Estimates for ideal, clean interfaces

At the ML-r²SCAN+rVV10 level, a hexagonal Zr5Al3C(10-10)/cubic NiMnSb(110) junction shows a work of separation of 2.8 J/m².
According to ML-r²SCAN+rVV10, Fd-3m LiGa(111) on Pmmn Ag3Sn(100) has a work of separation of 1.1 J/m².
At the ML-r²SCAN+rVV10 level, a monoclinic ZrSe3(001)/tetragonal Ga2AsP(112) [zincblende (110)] junction shows a work of separation of 0.4 J/m².
According to ML-r²SCAN+rVV10, a monoclinic Ni3Sn4(001)/rhombohedral Bi2GeTe4(0001) junction (remark: this method failed a lab check: work of separation) has a work of separation of 0.8 J/m².
At the ML-r²SCAN+rVV10 level, a hexagonal Hf5Al3N(10-10)/tetragonal InGaAs2(112) [zincblende (110)] junction (remark: this method failed a lab check: work of separation) shows a work of separation of 2.2 J/m².
According to ML-r²SCAN+rVV10, a tetragonal Hf3Te2(001)/cubic Sc4C3(100) junction (remark: this method failed a lab check: work of separation) has a work of separation of 1.2 J/m².
At the ML-r²SCAN+rVV10 level, a D88 Ti5Si3(10-10)/413 MAX phase AlTi4N3(0001) junction shows a work of separation of 4.7 J/m².
At the ML-r²SCAN+rVV10 level, a tetragonal MgF2(101)/tetragonal PrSF(001) junction shows a work of separation of 0.5 J/m².
At the ML-r²SCAN+rVV10 level, a Pd(001) coating on MgSiN2(100) (remark: this method failed its lab check) shows a work of separation of 2.4 J/m².
According to ML-r²SCAN+rVV10, a tetragonal ZrSiS(001)/orthorhombic ZnSiN2(010) junction (remark: this method failed a lab check: work of separation) has a work of separation of 1.8 J/m².
According to ML-r²SCAN+rVV10, a rhombohedral NaBiO3(0001)/λ-NdBO3(011) junction has a work of separation of 1.3 J/m².
At the ML-r²SCAN+rVV10 level, a cubic NiAl(111)/cubic ZrO2(111) junction (remark: this method failed a lab check: work of separation) shows a work of separation of 1.4 J/m².
According to ML-r²SCAN+rVV10, Fm-3m Pt(100) on Cmcm CaPtO3(011) (remark: this method failed a lab check: work of separation) has a work of separation of 2.5 J/m².
At the ML-r²SCAN+rVV10 level, a tetragonal ZnSnP2(100)/tetragonal SrMoO4(001) junction shows a work of separation of 0.4 J/m².
According to ML-r²SCAN+rVV10, Pbcn Mo2C(101) on Fm-3m LaH2(111) has a work of separation of 2.6 J/m².
According to ML-r²SCAN+rVV10, a Ti(0001) coating on Hf-terminated SrHfO3(101) (remark: this method failed a lab check: a work of adhesion's change between two substrates) has a work of separation of 2.2 J/m².
At the ML-r²SCAN+rVV10 level, an α-Pt2Si(100)/orthorhombic Sr2Nb2O7(010) junction (remark: this method failed a lab check: work of separation) shows a work of separation of 1 J/m².
At the ML-r²SCAN+rVV10 level, a defect chalcopyrite ZnIn2Se4(100)/orthorhombic CaNb2O4(100) junction shows a work of separation of 1.3 J/m².
At the ML-r²SCAN+rVV10 level, a β′-NbRu(110)/monoclinic Y2SiO5(20-1) junction (remark: this method failed a lab check: work of separation) shows a work of separation of 2 J/m².
At the ML-r²SCAN+rVV10 level, a delafossite PtCoO2(0001)/hexagonal WC(11-20) junction shows a work of separation of 6.4 J/m².
At the ML-r²SCAN+rVV10 level, a bcc Nb(111)/tetragonal SnO2(100) junction (remark: this method failed a lab check: work of separation) shows a work of separation of 4.2 J/m².
At the ML-r²SCAN+rVV10 level, a W(110) coating on LaGaO3(120) (remark: this method failed a lab check: a work of adhesion's change between two substrates) shows a work of separation of 2.1 J/m².
At the ML-r²SCAN+rVV10 level, a cubic Mg3NF3(100)/trigonal PtS2(0001) junction shows a work of separation of 0.5 J/m².
According to ML-r²SCAN+rVV10, a tetragonal LaCuOS(102)/rhombohedral Ba2NF(10-14) junction has a work of separation of 1.1 J/m².
At the ML-r²SCAN+rVV10 level, a cubic Ca(100)/orthorhombic PbZrO3(001) junction (remark: this method failed a lab check: work of separation) shows a work of separation of 1.5 J/m².
According to ML-r²SCAN+rVV10, a rutile RuO2(100)/NaCl-type NdTe(100) junction has a work of separation of 2.5 J/m².
According to ML-r²SCAN+rVV10, a palmierite-type Ba3V2O8(01-12)/orthorhombic Sb2Se3(100) junction has a work of separation of 0.4 J/m².
According to ML-r²SCAN+rVV10, a face-centered cubic Ag(110)/tetragonal AgGaS2(101) junction (remark: this method failed a lab check: work of separation) has a work of separation of 1.2 J/m².
At the ML-r²SCAN+rVV10 level, a face-centered cubic Ag(111)/hexagonal WN(0001) junction shows a work of separation of 3.6 J/m².
At the ML-r²SCAN+rVV10 level, an orthorhombic MoP2(010)/tetragonal Zr2Ni(101) junction shows a work of separation of 3.6 J/m².
According to ML-r²SCAN+rVV10, a hexagonal WN(10-12)/MAX-phase Zr2InN(0001) junction has a work of separation of 4.5 J/m².
According to ML-r²SCAN+rVV10, a L21 Co2MnGe(110)/monoclinic TaAs2(20-1) junction has a work of separation of 2.7 J/m².